Estimates, from a fitted model

Table. ML-estimated ε_0.
Ba2In0.9Tm0.1NbMo0.02O6.06: 33.0
PbSn0.6Ti0.4O3: 690
EuTiNbO6 (space group Pnma): 36.4
Pb(SO3)2: 19.2
Sr5Tm8Mn4O21: 17.6
Zr0.8Cd0.2Br2: 8.5
RbNi3F7: 5.1
Ca2Rb2O3: 11.8
Ba2ZnTeO6: 16.4
MgTiTa2O8: 27.5
TiV2O7: 22.5
Sr2PrNbSe6: 25.6
Mg7V4Zn2S19: 10.5
Li0.16Co0.84O: 16.0
SrNdGaO4 (space group I4/mmm): 19.9
FeTeO4: 15.7
SrTi2Pb0.9Ba0.1O6: 571
tellurium(II) chloride (space group Pnma): 9.7
Cs0.5Rb0.5F: 7.5
CaCu3Sn4O12: 18.1
Ba5P4O15: 11.0
K2BaY2NiS6: 11.4
Cs2TiO4: 8.7
CaDy2O4: 20.7